Neural-network predictions for materials that may not exist

With an ML model of a learned potential, we obtain for non-crystalline Ga–Ge–Te–S (15 at.% Ga, 32 at.% Ge, 44 at.% Te and 9 at.% S) a ρ of 5.1 g/cm3.

With an ML model of a learned potential, we obtain for amorphous Y46Sc44Si10 oxide a ρ of 4.3 g/cm3.